Estimates for ideal, clean interfaces

Crystal, Theory, Remark, Work per unit area to separate the interface into two free surfaces [J/m²]
tetragonal Hf₂Ge(101) on a rhombohedral RbDyO₂(10-11) substrate, surrogate r2SCAN+rVV10, this method failed a lab check: work of separation, 1.24
tetragonal Ta₃B₂(110) on a tetragonal SrAu₂O₄(110) substrate, surrogate r2SCAN+rVV10, this method failed a lab check: work of separation, 5.75
Pnma ZrGe(001) on Im-3m Na(110), surrogate r2SCAN+rVV10, -, 1.02
monoclinic Nb₂Se₃(10-1) on a hexagonal Ru(0001) substrate, surrogate r2SCAN+rVV10, -, 1.85